These calculated values have been blurred a little, so none is exact.

What does approximate r2SCAN with HSE06 band edges give for the hole barrier height of PdCu on Cd2SeTe(001) (remark: this method failed its lab check)? about 0.52 eV.
If you need the hole barrier height for CdTe(001) with a Pb overlayer (remark: this method failed a lab check: a barrier's change between two contacts on one III–V crystal; this method failed a lab check: a barrier's change between two nitrides or other such compounds on Si or Ge), approximate r2SCAN with HSE06 band edges gives 0.67 eV.
We consider ZnO(0001) with a RhGe overlayer (remark: this method failed its lab check), for which the approximate r2SCAN with HSE06 band edges hole barrier height is 2.51 eV.
As for SiGe(110) with a Pt7Cu overlayer (remark: this method failed its lab check), the hole barrier height with approximate r2SCAN with HSE06 band edges comes out at 0.3 eV.
The approximate r2SCAN with HSE06 band edges functional places the hole barrier height for Ge(110) with a Hf5Ge3 overlayer at about 0.2 eV.
For CdSe(000-1) with a Mg overlayer (remark: this method failed a lab check: a barrier's change between two contacts on one III–V crystal; this method failed a lab check: a barrier's change between two nitrides or other such compounds on Si or Ge), we find the approximate r2SCAN with HSE06 band edges hole barrier height to be 2.0 eV.
Q: What is the approximate r2SCAN with HSE06 band edges hole barrier height for Si(001) with an Y3Si5 overlayer, with La segregation (remark: this method failed its lab check)? A: 1.07 eV.
Approximate r2SCAN+rVV10 with HSE06 band edges | NbBO4(110) covered by TaNi3(010) (remark: this method failed a lab check: a barrier's change between two metals on one substrate) | hole barrier height | about 3.38 eV
The approximate r2SCAN with HSE06 band edges number for the hole barrier height of β-Ga2O3(001) with a Ti2Cu3 overlayer (remark: this method failed its lab check) is about 3.6 eV.
The short answer is that the approximate r2SCAN+rVV10 with HSE06 band edges hole barrier height for AlInAs2(112) [zincblende (110)] covered by LaH2(110) (remark: this method failed a lab check: a barrier's change between two metals on one substrate) is about 0.90 eV.
